Surrogate-model predictions

crystal & method & remark & result \\
\hline
film of tantalum phosphide (103) [I4$_{1}$md] on calcium fluoride (111) [Fm-3m] & estimated r2SCAN+rVV10 & this method failed a lab check: work of separation & work of separation (WoS) 0.55 J/m2 \\
Cmcm ZrSi(111) on P6422 TaSi2(0001) & estimated r2SCAN+rVV10 & - & work of separation (WoS) 3.29 J/m2 \\
film of Zr$_{5}$Te$_{4}$(110) [I4/m] on BaMg$_{2}$Bi$_{2}$(10-11) [P-3m1] & estimated r2SCAN+rVV10 & this method failed a lab check: work of separation & work of separation (WoS) 0.65 J/m2 \\
film of zirconium disilicide (010) [Cmcm] on YMg(100) [Pm-3m] & estimated r2SCAN+rVV10 & - & work of separation (WoS) 3.78 J/m2 \\
film of magnesium antimonide (0001) [P-3m1] on titanium dioxide (112) [I4$_{1}$/amd] & estimated r2SCAN+rVV10 & - & work of separation (WoS) 0.95 J/m2 \\
lead(001) deposited on corundum-type indium oxide (01−12) & estimated r2SCAN+rVV10 & this method failed a lab check: a work of adhesion's change between two substrates & interfacial cleavage energy 0.92 J/m2 \\
R-3m Ti8C5(01-12) on Im-3m Fe(110) & estimated r2SCAN+rVV10 & - & work of separation (WoS) 3.75 J/m2 \\
film of Hf$_{5}$Al$_{3}$N(0001) [P6$_{3}$/mcm] on rhodium monotelluride (10-11) [P6$_{3}$/mmc] & estimated r2SCAN+rVV10 & - & work of separation (WoS) 3.59 J/m2 \\